Machine-learning estimates, not calculations

At the ML-estimated HSE06 level, the V_Hf-Fe_i complex in ferroelectric orthorhombic HfO2 shows a binding energy (positive if they attract) (v_Hf(-4) + Fe_i(+1) → v_Hf–Fe_i(-3)) of 2.51 eV.

At the estimated HSE06 level, one Y atom in place of a host Si atom as a nearest neighbour of Hf at a site normally held by Si in α-quartz SiO2 (remark: shallow levels aren't counted) shows a position of the +1/0 level above the VBM of 1.18 eV.

At the ML-estimated HSE06 level, the nearest-neighbour pair of the C_Ge substitutional defect and the C_i defect in diamond-cubic Ge (remark: shallow levels aren't counted) shows a 0/-1 charge-state transition energy above the VBM of 0.73 eV.

According to ML-estimated r2SCAN, O_Si with a neighbouring V_Si with charge +2 in SiC (4H) has a migration enthalpy of 7.21 eV.

According to ML-HSE06, interstitial Co beside Nb replacing a Zr atom in monoclinic ZrO2 has a binding energy of the +1 complex of 0.26 eV.

According to surrogate r2SCAN, Fe in interstitial configuration carrying total charge +2 in SnO (tetragonal) has an energy barrier for diffusion (excluding formation) of 0.67 eV.

According to ML-predicted r2SCAN, Pd interstitial in the +1 charge state in silicon has a migration enthalpy of 0.25 eV.

At the estimated HSE06 level, Fe on Al's site next to a vacancy of Al in wurtzite AlN (space group P63mc) shows a reaction energy gain for Fe_Al(0) + v_Al(0) → Fe_Al–v_Al(0) of 0.27 eV.

According to ML-estimated HSE06, substitutional Zr on the In site adjacent to H at an interstitial site in crystalline InGaZnO4, with Ga and Zn ordered in rows has a binding energy in the neutral charge state of -0.15 eV.

According to ML-HSE06, an oxygen dopant on an arsenic site adjacent to vanadium in an interstitial position in ZB gallium arsenide has a binding energy (positive = bound) for ($\mathrm{O_{As}}$–$\mathrm{vanadium_{i}}$)$^{+2}$ formed from $\mathrm{O_{As}}^{+1}$ + $\mathrm{vanadium_{i}}^{+1}$ of 0.34 eV.

At the ML-estimated r²SCAN level, interstitial vanadium diffusion in ordered zinc-blende SiGe (space group F-43m, No. 216) (+2 charge state) shows a migration barrier of 1.47 eV.

According to estimated HSE06, the nearest-neighbour configuration of an extra Ni atom between lattice sites and Ti on the Zn sublattice in wurtzite ZnO (space group P63mc) (remark: shallow levels aren't counted) has a thermodynamic charge transition level (+3/+2) from the valence band of 1.15 eV.

At the ML-predicted HSE06 level, Al on Si's site next to Zn on Si's site in β-Si3N4 (remark: shallow levels aren't counted) shows a ε(+1/0) above the valence band maximum of 0.02 eV.

At the estimated HSE06 level, the Zr vacancy immediately neighbouring Re substituting for Hf in HfZrO4 (space group Pc) (an ordered alloy) shows a binding energy of the -5 complex of -0.28 eV.

At the estimated HSE06 level, a nearest-neighbor pair of an extra, interstitial Co atom and P in place of one O atom in β-Ga2O3 (remark: shallow levels aren't counted) shows a ε(+5/+3) referenced to the valence band edge of 1.26 eV.

According to ML-estimated HSE06, a K atom occupying a Sn site beside a Cl_O substitution in rutile SnO2 (space group P42/mnm) has a binding energy (positive if they attract) (Fermi level at the valence band's top) of 1.17 eV.

At the ML-r2SCAN level, the C interstitial, q = -2 in In2O3 (space group Ia-3) (bixbyite) shows a long-range migration barrier of 1.92 eV.

According to surrogate HSE06, Ga on P's site next to interstitial Ga in zinc-blende GaP (remark: shallow levels aren't counted) has a charge transition level (+2/+1) below the conduction band minimum of 2.08 eV.

At the surrogate HSE06 level, Ru on the C site next to an extra, interstitial Cr atom in diamond shows a binding energy for all-neutral constituents of 3.8 eV.

At the ML-estimated r2SCAN level, vacancy-mediated F diffusion in CdTe (space group F-43m) (zinc-blende, on Te's site, paired with a vacancy of Te, charge -1) shows a migration barrier of 1.71 eV.

According to ML-HSE06, a single N interstitial next to one H atom in an interstitial position in alpha-Al2O3 (space group R-3c) (remark: shallow levels aren't counted) has a +2/+1 charge-state transition energy above the VBM of 2.27 eV.

At the ML-HSE06 level, the Hf_Ge-S_O complex in rutile GeO2 (remark: shallow levels aren't counted) shows a +6/+4 transition level relative to the CBM (downward) of 3.57 eV.

At the surrogate r2SCAN level, vacancy-mediated Se_O (V_O partner) carrying total charge 0 in MgO (space group Fm-3m) (rock-salt) shows a migration barrier of 4.94 eV.

According to ML-HSE06, the N_O-F_i pair in cubic Y2O3 (space group Ia-3) (remark: shallow levels aren't counted) has a transition level above valence band (0/-1) of 2.67 eV.